Estimated by a model fitted to DFT

Q: What does surrogate r2SCAN give for migration of the Mo interstitial in tetragonal zirconium(IV) oxide [No. 137] (singly positive)?
A: The migration barrier is 2.08 eV.

Q: What does estimated r2SCAN give for migration of the vanadium interstitial in 3C-carborundum [No. 216] (singly positive)?
A: The migration barrier is 2.84 eV.

Task: estimate the ML-predicted r2SCAN result for Se migration by the vacancy mechanism in ZnS [F-43m] (zinc-blende, on S's site, paired with a vacancy of S, charge 0).
Answer: migration barrier 2.76 eV